Estimated by a model fitted to DFT

compound, functional, remark, work of interfacial separation per unit area [J/m^2]
K(110) bonded to Si-terminated RuSi(111), estimated r2SCAN+rVV10, "this method has passed no lab check, and failed one on pairs that react", 1.33